formula & space group & system & theory & remark & result \\
\hline
glassy zirconium-selenium (47 at.% Zr and 53 at.% Se) & - & - & ML-r2SCAN with HSE06's shift & a learned potential made the glass; this method failed a lab check & estimated Tauc gap 2.44 eV \\
melt-quenched amorphous iron-hafnium-titanium-boron (63 at.% Fe, 11 at.% Hf, 9 at.% Ti and 17 at.% B) & - & - & ML-r2SCAN & a learned potential made the glass & formation energy -0.04 eV/atom \\
manganese carbide (Mn$_6$C) & P4/nbm & (201) surface & ML-r2SCAN & - & work function 4.08 eV \\
YAgSeS & Cmm2 & - & ML-r2SCAN and r2SCAN+rVV10 & - & static dielectric constant 16.0 \\
glassy Al-doped SrO (19 cation % Al) & - & - & ML-r2SCAN+rVV10 & a learned potential made the glass & Young's modulus 59 GPa \\
NbGe2 on H-terminated diamond(001) & - & - & ML-r2SCAN with HSE06 band edges & this method failed a lab check & electron barrier 4.91 eV \\
Sr$_2$SnPt$_3$Se$_2$S$_8$ & Ama2 & - & ML-r2SCAN and r2SCAN+rVV10 & - & static dielectric constant 12.8 \\
thallium actinium selenide (TlAcSe$_2$) & R$\bar{3}$m & - & ML-HSE06 & - & electronic permittivity 6.57 \\
amorphous Ge18Sb31Te51 & - & - & an ML model of a learned potential & - & density 5.86 g/cm³ \\
Cmcm ZrSi2(010) on R-3m Ge4As2Te7(0001) & - & - & ML-r2SCAN+rVV10 with HSE06 band edges & this method failed a lab check & electron barrier -0.03 eV \\
lanthanum aluminum nitride (LaAlN$_2$) & P2$_1$2$_1$2$_1$ & (211) surface & ML-r2SCAN & - & ionization energy 3.46 eV \\
nickel palladium telluride (Ni$_3$Pd$_{13}$Te$_2$) & P321 & - & ML-r2SCAN & - & estimated band gap 0.00 eV \\
Li$_2$AlInAs$_{12}$Se$_3$S$_{10}$ & P$\bar{1}$ & - & ML-r2SCAN & - & mean lattice thermal conductivity with one isotope of each element at 300 K by the Boltzmann equation in r2SCAN 0.87 W/(m K) \\
CaCo on amorphous ZrO2 & - & - & ML-r2SCAN & a learned potential made the glass; this method failed a lab check & effective work function 3.53 eV \\
Zn4Be3Si3O13 & P-43n & (310) surface & ML-r2SCAN & - & ionization energy 6.98 eV \\
ZrV(KO$_4$)$_2$ & C2/m & - & ML-r2SCAN+U & - & hole mass 6.1 m_e \\
amorphous Al$_2$O$_3$–crystalline OsPt interface, with 4.5 O/nm² at the interface & - & - & ML-r2SCAN & a learned potential made the glass; this method failed a lab check & effective work function 6.01 eV \\
interface of AlAs$_{0.9375}$P$_{0.0625}$ with GaAs, pseudomorphic on GaP(110) & - & - & ML-HSE06 + spin-orbit coupling & this method failed a lab check & hole barrier from the first layer into the second -0.64 eV \\
trigonal Si$_3$N$_4$(10$\bar{1}$0)/tetragonal Zr$_3$GeO$_8$(001) heterointerface & - & - & ML-r2SCAN+rVV10 with HSE06 band edges & - & valence offset (film less substrate) 2.23 eV \\
monolayer Bi2Se3 on IrTe2 & - & - & ML-r2SCAN+rVV10 & - & unrelaxed work of separation 0.29 J/m² \\
YSc$_4$V$_2$Zn$_4$Cu$_{11}$ & P4/mmm & - & ML-r2SCAN & - & plasma frequency 3.03 eV \\
C$_{12}$H$_{12}$I$_3$N$_2$Sb & P$\bar{1}$ & - & ML-HSE06 & - & estimated band gap 2.68 eV \\
GaSiS$_3$ & P$\bar{3}$1m & - & ML-r2SCAN+rVV10 & without LO-TO splitting & highest zone-center phonon frequency 592 cm-1 \\
EuSnP & P4/nmm & neutral Eu vacancy, Eu-rich & ML-r2SCAN+rVV10 & - & formation energy 4.44 eV \\
orthorhombic SrCaSi(100)/cubic SiC$_2$N$_4$(110) heterointerface & - & - & ML-r2SCAN+rVV10 with HSE06 band edges & - & valence offset (film less substrate) 3.09 eV \\
nickel hafnium nitride (NiHf$_2$N$_2$) & P$\bar{3}$m1 & (01$\bar{1}$3) surface & ML-r2SCAN+rVV10 & - & surface energy 1.84 J/m2 \\
magnesium iron telluride (Mg$_4$FeTe$_5$) & I$\bar{4}$ & - & ML-r2SCAN+rVV10 & without LO-TO splitting & highest zone-center phonon frequency 268 cm-1 \\
CrI$_3$ in bilayer form & - & - & ML-r2SCAN+rVV10 & this method failed a lab check & work of separation 0.212 J/m² \\
ML GeSe contacted by As(0001) & - & - & ML-r2SCAN+rVV10 with HSE06 band edges & this method failed a lab check & electron barrier 1.16 eV \\
C20H28S4 & P-1 & - & ML-r2SCAN+rVV10 & - & mean electron effective mass 2.46 m_e \\
cadmium(II) telluride & F$\bar{4}$3m & point defect Te$_{\mathrm{Cd}}$ & ML-DD-RSH-CAM & further charges may be stable & transition level above valence band (+1/0) 0.70 eV \\
La3Au4Zn4 & Immm & - & ML-r2SCAN & - & plasma frequency 3.90 eV \\